Estimated by a model fitted to DFT

Q: What does estimated r2SCAN+rVV10 give for the cubic ScAs(100)/hexagonal Nb$_2$AlC(0001) interface?
A: The work of separation is 3.28 J m⁻².

Task: estimate the estimated r2SCAN+rVV10 result for the hexagonal Ti$_2$GaC(0001)/bcc K(100) interface.
Answer: work of separation 0.91 J m⁻²

Task: estimate the estimated r2SCAN+rVV10 result for the tetragonal NbP(103)/bcc Li(110) interface.
Answer: work of separation 2.32 J m⁻²

Q: What does estimated r2SCAN+rVV10 give for the tetragonal BaMoO$_4$(001)/cubic RuS$_2$(100) interface?
A: The work of separation is 1.16 J m⁻².

Task: estimate the estimated r2SCAN+rVV10 result for Fm-3m AcH2(110) on Ccce AuSn4(001).
Answer: work of separation 1.28 J m⁻²

Task: estimate the estimated r2SCAN+rVV10 result for the cubic LaB$_6$(111)/hexagonal CuS(0001) interface.
Answer: work of separation 1.32 J m⁻²

Q: What does estimated r2SCAN+rVV10 give for Pt3Sn(111) on BaO-ended BaTiO3(001) (cubic perovskite structure) (remark: this method failed a lab check: a work of adhesion's change between two substrates)?
A: The work of separation is 0.86 J m⁻².

Task: estimate the estimated r2SCAN+rVV10 result for the loellingite FeAs$_2$(010)/orthorhombic ScAlN$_2$(100) [wurtzite (11-20)] interface.
Answer: work of separation 1.53 J m⁻²

Task: estimate the estimated r2SCAN+rVV10 result for the cubic Ti$_2$C(100)/hexagonal PtSb(10$\bar{1}$1) interface.
Answer: work of separation 3.11 J m⁻²

Q: What does estimated r2SCAN+rVV10 give for I4/mmm NbPd3(112) on P4/nmm InBi(102)?
A: The work of separation is 2.04 J m⁻².

Task: estimate the estimated r2SCAN+rVV10 result for the tetragonal BaNb$_4$O$_6$(001)/tetragonal Ba$_3$TiS$_5$(001) interface (remark: this method failed a lab check: work of separation).
Answer: work of separation 0.92 J m⁻²

Task: estimate the estimated r2SCAN+rVV10 result for the orthorhombic Ni$_3$B(010)/orthorhombic Al$_4$CO$_4$(110) interface (remark: this method failed a lab check: work of separation).
Answer: work of separation 1.47 J m⁻²

Q: What does estimated r2SCAN+rVV10 give for the cubic HfB$_{12}$(111)/cubic ZrB$_{12}$(111) interface?
A: The work of separation is 6.5 J m⁻².

Q: What does estimated r2SCAN+rVV10 give for orthorhombic Ag₂BaSnSe₄(001) grown on orthorhombic BiVO₄(010)?
A: The work of separation is 0.46 J m⁻².

Task: estimate the estimated r2SCAN+rVV10 result for the pyrochlore Bi$_2$Ir$_2$O$_7$(100)/cubic YZn(110) interface.
Answer: work of separation 4.34 J m⁻²

Q: What does estimated r2SCAN+rVV10 give for the cubic InSb(100)/cubic MgSe$_2$(100) interface?
A: The work of separation is 0.64 J m⁻².

Q: What does estimated r2SCAN+rVV10 give for the orthorhombic Mo$_2$C(101)/InSe(0001) (P$\bar{6}$m2) interface (remark: this method failed a lab check: work of separation)?
A: The work of separation is 1.47 J m⁻².

Q: What does estimated r2SCAN+rVV10 give for Nb-terminated Nb$_2$AlC(0001) with an Al(001) overlayer (remark: this method has passed no lab check, and failed one on pairs that react)?
A: The work of separation is 4.34 J m⁻².

Task: estimate the estimated r2SCAN+rVV10 result for the tetragonal Mn$_3$Ga(001)/monoclinic AlNbO$_4$(20$\bar{1}$) interface (remark: this method failed a lab check: work of separation).
Answer: work of separation 0.93 J m⁻²

Q: What does estimated r2SCAN+rVV10 give for the cubic ZrIr$_3$(100)/orthorhombic YSi(001) interface?
A: The work of separation is 4.65 J m⁻².

Task: estimate the estimated r2SCAN+rVV10 result for Cc Cu2GeS3(010) on F-43m GaSb(110).
Answer: work of separation 0.71 J m⁻²

Q: What does estimated r2SCAN+rVV10 give for the trigonal BaZnO$_2$(01$\bar{1}$2)/stannite Cu$_2$CdGeTe$_4$(001) interface?
A: The work of separation is 0.91 J m⁻².

Task: estimate the estimated r2SCAN+rVV10 result for the δ-Ni$_2$Si(100)/tetragonal Ca$_4$As$_2$O(001) interface (remark: this method failed a lab check: work of separation).
Answer: work of separation 1.98 J m⁻²

Q: What does estimated r2SCAN+rVV10 give for the C15 MgCu$_2$(100)/tetragonal ZnP$_2$(001) interface (remark: this method failed a lab check: work of separation)?
A: The work of separation is 1.82 J m⁻².

Q: What does estimated r2SCAN+rVV10 give for the cubic LiZn(111)/cubic Nb$_3$Pt(111) interface?
A: The work of separation is 2.98 J m⁻².

Q: What does estimated r2SCAN+rVV10 give for the tetragonal Nb$_4$N$_5$(100)/hexagonal AlB$_2$(0001) interface?
A: The work of separation is 2.83 J m⁻².

Task: estimate the estimated r2SCAN+rVV10 result for the 413 MAX phase AlTi$_4$N$_3$(0001)/C15 ScNi$_2$(111) interface.
Answer: work of separation 4.99 J m⁻²

Task: estimate the estimated r2SCAN+rVV10 result for the rock-salt GdSb(100)/rutile RuO$_2$(100) interface.
Answer: work of separation 2.85 J m⁻²

Task: estimate the estimated r2SCAN+rVV10 result for Fm-3m RbH(100) on P63/mmc LaSeF(10-10).
Answer: work of separation 0.52 J m⁻²

Q: What does estimated r2SCAN+rVV10 give for the orthorhombic CaNb$_2$O$_4$(010)/rhombohedral InF$_3$(01$\bar{1}$2) interface?
A: The work of separation is 1.69 J m⁻².

Task: estimate the estimated r2SCAN+rVV10 result for I4/mmm In(001) on P212121 KAs(001) (remark: this method failed a lab check: work of separation).
Answer: work of separation 0.47 J m⁻²

Q: What does estimated r2SCAN+rVV10 give for the fcc Cu(111)/tetragonal LaOBr(001) interface (remark: this method failed a lab check: work of separation)?
A: The work of separation is 0.4 J m⁻².